trigonal Y2ZnO2Se2 [#150] | ML-hybrid DFT (HSE06) | predicted band gap: 3.35 eV
Ag16Sn3SeF12 [C2] | ML-hybrid DFT (HSE06) | predicted band gap: 0.60 eV
Fr3CeO2H5 [P2/c] | ML-hybrid DFT (HSE06) | predicted band gap: 2.13 eV
Cu3Hg2Sr2Ga3Se10 [C2] | ML-hybrid DFT (HSE06) | predicted band gap: 1.27 eV
CsPaO3 [Pm-3m] | ML-HSEsol | predicted band gap: 4.73 eV
Fe2(UO4)3 [P21/c] | ML-hybrid DFT (HSE06) | predicted band gap: 3.16 eV
cubic Mg6GeO8 [#225] | ML-hybrid DFT (HSE06) | predicted band gap: 6.16 eV
hexagonal CsCuSe [#187] | ML-hybrid DFT (HSE06) | predicted band gap: 1.16 eV
Sr3TeSeS [P21/m] | ML-hybrid DFT (HSE06) | predicted band gap: 2.51 eV
SrYScTe4 [P2/m] | ML-hybrid DFT (HSE06) | predicted band gap: 1.06 eV
monoclinic KTlHfTe3 [#11] | ML-HSEsol | predicted band gap: 0.89 eV
orthorhombic C11H15LaO10 [#52] | ML-hybrid DFT (HSE06) | predicted band gap: 5.22 eV